Estimated by a model fitted to DFT

estimated HSE06 gives interstitial oxygen beside arsenic at an oxygen site in monoclinic ZrO2 a neutral complex dissociation energy of 2.42 eV.
ML-HSE06 predicts that a nearest-neighbor pair of a P_O substitution and substitutional Ge on the Ti sublattice in anatase TiO2 has a binding energy of the pair in charge state -1 of 0.43 eV.
ML-estimated HSE06 predicts that S substituting for O and an interstitial Na atom on neighbouring sites in monoclinic Ga2O3 has a stabilization energy of the pair in S_O(0) + Na_i(+1) → S_O–Na_i(+1) of 0.03 eV.
surrogate HSE06 gives the K interstitial directly beside an interstitial Cr atom in romarchite (SnO) a neutral complex dissociation energy of 0.24 eV.
ML-HSE06 gives a F interstitial paired with interstitial Na in α-quartz SiO2 a charge-neutral pair binding energy of 6.76 eV.
ML-estimated HSE06 predicts that a complex of a Se_O substitution and an extra, interstitial Fe atom in alpha-quartz GeO2 (space group P3121) has a binding energy at E_F = mid-gap of 0.25 eV.
estimated HSE06 predicts that the Ga_La-Cl_i complex in rhombohedral LaAlO3 has a defect-pair binding energy for Ga_La(+1) + Cl_i(+2) → Ga_La–Cl_i(+3) of 1.11 eV.
estimated HSE06 predicts that As on N's site next to a vacancy of Al in wurtzite AlN has a fixed-charge binding energy (q = +4) of 6.4 eV.
ML-HSE06 gives the Ga_Te-Sr_Cd complex in sphalerite-type CdTe a binding energy (positive if they attract) (Ga_Te(+1) + Sr_Cd(0) → Ga_Te–Sr_Cd(+1)) of 0.35 eV.
surrogate HSE06 predicts that the Zn-on-B substitution as a nearest neighbour of an extra Ni atom between lattice sites in cubic BAs (space group F-43m) has a binding energy of the complex formed via Zn_B(+1) + Ni_i(0) → Zn_B–Ni_i(+1) of 0.43 eV.
ML-HSE06 predicts that the first-neighbour pair formed by a single Hf vacancy and the O_i defect in polar orthorhombic HfO2 has a fixed-charge binding energy (q = -2) of 1.95 eV.
estimated HSE06 predicts that the nearest-neighbour pair of an interstitial H atom and the Sn_W substitutional defect in 2H-WSe2 has a reaction energy gain for Sn_W(-2) + H_i(+1) → Sn_W–H_i(-1) of 1.12 eV.